# Learned estimates of DFT results for materials that may not exist (not calculations)

According to ML-HSE06, orthorhombic SrYCuS₃ in Cmcm has a normal-incidence reflectance below the band gap of 0.16.

According to ML-r2SCAN+rVV10 shifted to the HSE06 gap, monoclinic Cs₂PaI₂Br₄ in C2/m has a birefringence at a wavelength of 589 nm of 0.04.

At the ML-r2SCAN+rVV10 level, rhombohedral MoHg₇As₇P₆ in R3 shows an electron effective mass along [001] of 0.4 m_e.

According to ML-r2SCAN, tetragonal SrGa₃Ge in I4mm has a minimum unscreened plasma frequency of 2.2 eV.

According to ML-r2SCAN, trigonal Cs₃BaSr₂F₉ in P-3m1 has a bandgap (r2SCAN, SOC not included) of 7.0 eV.

At the ML-r2SCAN+rVV10 level, La4CuNi3Bi11 in P4/m shows a reflectance at the local minimum of the reflection spectrum of 50 %.

According to ML-r2SCAN, monoclinic V₂Ni₈Pt in C2/m has a spin polarization of the current of 6 %.

According to ML-r2SCAN+U, monoclinic Mg₂VSnO₆ in P2₁/c has a VB1–VB2 splitting in the spin channel of the VBM of 0.00 eV.

At the ML-r2SCAN level, hexagonal Y₃Mg₉In₃Ru₃Au₂ in P-6m2 shows a minimum unscreened plasma frequency of 2.4 eV.

At the ML-r2SCAN level, amorphous Fe₉₂B₃C₅ (at.%) (remark: a learned potential made the glass) shows a mean coordination number ⟨r⟩ of 12.

According to ML-r2SCAN+rVV10, rhombohedral Mg₂NiGe in R3m has an interband part of Im ε(ω) at a photon energy of 2 eV of 14.

According to ML-r2SCAN, CsSb5S8 in I4/m has a phonon zero-point energy EZP of 29 meV per atom.

According to ML-r2SCAN, cubic Pr₁₂Ni₆Zn in Im-3 has an interband part of Im ε(ω) at a photon energy of 3 eV of 12.

At the ML-r2SCAN level, rhombohedral Ba₂PCl in R-3m shows a density ρ of 3.9 g cm⁻³.

At the ML-r2SCAN level, YMnFeNi8 in Cmcm shows an interband part of Im ε(ω) at a photon energy of 5 eV of 6.2.

According to ML-r2SCAN with HSE06 band edges, a S antisite on the Al site (SAl) in orthorhombic Y₃AlS₆ in Cmc2₁ (defect formation energy minimized over growth conditions) (remark: further charges may be stable) has a formation energy at the VBM for charge state +1 of 0.9 eV.

According to ML-r2SCAN, cubic MnCuAgIn in F-43m has a visible light transmittance of a 10 nm film of 49 %.

At the ML-r2SCAN+rVV10 level, a monoclinic SrNiPtBi₂(001) slab in P2₁/m shows an isotropic surface stress f (tensile positive) of 1.3 N/m.

At the ML-r2SCAN level, tetragonal Mn₆Al₇CN₅ in I4/mmm shows an elastic modulus c44 of 105 GPa.

According to ML-r2SCAN, Ca4SbIn in C2/c has a resistivity scaling figure of merit ρλ for the best axis of 56 ×10⁻¹⁶ Ω m².

According to ML-PBEsol, hexagonal Zr₂Ni₃Ge in P6₃/mmc has a Fermi-level spin polarization magnitude of 6 %.

According to ML-r2SCAN, tetragonal BaY₂Ga₂ in P4/mbm has a density of states at the Fermi energy of 0.7 per eV per atom.

According to ML-r2SCAN, cubic RaPtSi in P2₁3 has a visible light transmittance of a 10 nm film of 28 %.

According to ML-r2SCAN+rVV10, tetragonal Mg₄SnBi₄ in I4/m has a minimum unscreened plasma frequency of 2.8 eV.

At the ML-r2SCAN+rVV10 shifted to the HSE06 gap level, rhombohedral ZnInSbTe in R3m shows a photon energy at which the direct absorption coefficient reaches 1 μm⁻¹ of 1.1 eV.

According to ML-r2SCAN, monoclinic Mg₇GaSb₄ in C2/m has a σ_abs/V for a small spherical nanoparticle in water at λ = 700–1350 nm of 3.5 μm²/μm³.

According to ML-r2SCAN, tetragonal ordered Sr₀.₅Ca₀.₅WO₄ in I-4 has a Fröhlich coupling constant α for electrons of 6.

According to ML-r2SCAN+rVV10, the Sb(0001)–Ti₅Si₃(10−10) (Mn5Si3 structure) interface (remark: this method failed a lab check) has a θc of 0 deg.

According to ML-r2SCAN+rVV10, cubic InSnSbSe in Fm-3m has a density of states at the Fermi energy including spin-orbit interaction of 0.39 per eV per atom.

According to ML-r2SCAN, Mg4Ni2Ag in Cc has a density of states at the Fermi energy of 0.42 per eV per atom.

At the ML-r2SCAN level, monoclinic ordered Ba₁.₅Sr₁.₅Ni₂Sn₄ in P2₁/c shows a minimum unscreened plasma frequency of 1.4 eV.

According to ML-r2SCAN, orthorhombic Ca₅Ru₂Pt₂ in Cmmm has a position of the lowest plasmon resonance of 9 eV.